Machine-learning estimates for real and hypothetical materials.

When a-(WO3)0.482(SiO2)0.471(Ta2O5)0.047 is calculated with ML-r2SCAN+rVV10 (remark: a learned potential made the glass), the energy of formation from the elements is -2.6 eV atom⁻¹. We ran ML-r2SCAN meta-GGA on a-Ta34Ni11N55 (remark: a learned potential made the glass) and found that its dens. is 10.3 g/cm³.